Machine-learning estimates, not calculations

With estimated r2SCAN+rVV10, we obtain for orthorhombic Cu₂SnTe₃ (121)/orthorhombic ScAlN₂ (100) [wurtzite (11-20)] (remark: this method failed a lab check: work of separation) a work of separation of 1.15 J/m^2.

Calculations on monoclinic BiSe₂ (100)/tetragonal Ba₂CaWO₆ (110) with estimated r2SCAN+rVV10 yield a work of separation of 0.79 J/m^2.

With estimated r2SCAN+rVV10, we obtain for Im-3m Li(100) on I4/m Nb5Te4(110) a work of separation of 1.1 J/m^2.

With estimated r2SCAN+rVV10, we obtain for orthorhombic NbB (010)/body-centered cubic W (110) a work of separation of 5.12 J/m^2.

With estimated r2SCAN+rVV10, we obtain for MgCu2-type YNi₂ (110)/cubic In₂O₃ (110) (remark: this method failed a lab check: work of separation) a work of separation of 3.24 J/m^2.

With estimated r2SCAN+rVV10, we obtain for cubic LaCd (100)/monoclinic Pt₃Si (111̄) a work of separation of 3.84 J/m^2.

Calculations on cubic MgAu (100)/cubic BaSe (100) with estimated r2SCAN+rVV10 (remark: this method failed a lab check: work of separation) yield a work of separation of 0.78 J/m^2.

Calculations on Fm-3m YP(100) on Pm-3m TaIr3(111) with estimated r2SCAN+rVV10 yield a work of separation of 2.64 J/m^2.

Calculations on Ca (001) on V₂C (110) with estimated r2SCAN+rVV10 (remark: this method has passed no lab check, and failed one on pairs that react) yield a work of separation of 2.25 J/m^2.

With estimated r2SCAN+rVV10, we obtain for face-centered cubic Al (111)/cubic ZnAl₂O₄ (111) (remark: this method failed a lab check: work of separation) a work of separation of 2.49 J/m^2.

With estimated r2SCAN+rVV10, we obtain for Pm-3m ScAl3(110) on Pm-3m LaZn(100) a work of separation of 2.38 J/m^2.

With estimated r2SCAN+rVV10, we obtain for I-4 ZnIn2Se4(100) on P-4m2 Ga2AsP(001) [zincblende (100)] a work of separation of 0.8 J/m^2.

Calculations on cubic Nb₃Sn (100)/spinel MgSc₂S₄ (100) with estimated r2SCAN+rVV10 (remark: this method failed a lab check: work of separation) yield a work of separation of 2.26 J/m^2.

Calculations on tetragonal Ba₂OTe (001)/scheelite-type CaZnF₄ (001) with estimated r2SCAN+rVV10 yield a work of separation of 0.69 J/m^2.

Calculations on cubic LuRh₂ (110)/orthorhombic YAlO₃ (100) with estimated r2SCAN+rVV10 (remark: this method failed a lab check: work of separation) yield a work of separation of 2.18 J/m^2.

Calculations on Pb (111) on HfGeO₄ (001) with estimated r2SCAN+rVV10 (remark: this method failed a lab check: a work of adhesion's change between two substrates) yield a work of separation of 0.47 J/m^2.

With estimated r2SCAN+rVV10, we obtain for P4/mmm NbIr(110) on Pm-3m FeRh(110) a work of separation of 4.72 J/m^2.

With estimated r2SCAN+rVV10, we obtain for P42/mnm MoO2(101) on P3121 BaZnO2(0001) (remark: this method failed a lab check: work of separation) a work of separation of 1.66 J/m^2.

With estimated r2SCAN+rVV10, we obtain for orthorhombic TiSi (001)/tetragonal Sn (100) a work of separation of 1.71 J/m^2.

With estimated r2SCAN+rVV10, we obtain for cubic YIr₂ (110)/tetragonal TiGa₃ (112) a work of separation of 3.78 J/m^2.

With estimated r2SCAN+rVV10, we obtain for Cr(110) on B-ended HfB2(0001) (aluminium diboride structure) (remark: this method has passed no lab check, and failed one on pairs that react) a work of separation of 5.57 J/m^2.

Calculations on monoclinic CuAl (001)/rock-salt NiO (100) with estimated r2SCAN+rVV10 (remark: this method failed a lab check: work of separation) yield a work of separation of 1.82 J/m^2.

Calculations on tetragonal Mn₂Au (001)/post-perovskite CaPtO₃ (001) with estimated r2SCAN+rVV10 (remark: this method failed a lab check: work of separation) yield a work of separation of 2.72 J/m^2.

With estimated r2SCAN+rVV10, we obtain for D8m W₅Si₃ (110)/hexagonal LaZn₅ (0001) a work of separation of 3.46 J/m^2.

Calculations on cubic Rb₂Se (111)/tetragonal ZnF₂ (100) with estimated r2SCAN+rVV10 yield a work of separation of 0.32 J/m^2.

With estimated r2SCAN+rVV10, we obtain for orthorhombic Ir₂Si (001)/rhombohedral CaPtF₆ (011̄2) (remark: this method failed a lab check: work of separation) a work of separation of 0.87 J/m^2.

With estimated r2SCAN+rVV10, we obtain for cubic ZnTe (111)A/rhombohedral Bi₂Se₃ (0001) a work of separation of 0.34 J/m^2.

Calculations on rhombohedral Ni₃S₂ (213̄1)/tetragonal La₂O₂Te (103) with estimated r2SCAN+rVV10 (remark: this method failed a lab check: work of separation) yield a work of separation of 0.72 J/m^2.

With estimated r2SCAN+rVV10, we obtain for Pnma TlF3(010) on R-3m SrNiF6(11-20) a work of separation of 0.19 J/m^2.

With estimated r2SCAN+rVV10, we obtain for Pm-3m PrMg(110) on P4/mmm TiAl(101) a work of separation of 2.23 J/m^2.

With estimated r2SCAN+rVV10, we obtain for face-centered cubic Rh (100)/rhombohedral RbSmO₂ (101̄4) (remark: this method failed a lab check: work of separation) a work of separation of 1.33 J/m^2.

Calculations on tetragonal Nb₅Si₃ (100)/cubic Cs₂PbCl₆ (100) with estimated r2SCAN+rVV10 (remark: this method failed a lab check: work of separation) yield a work of separation of 1.18 J/m^2.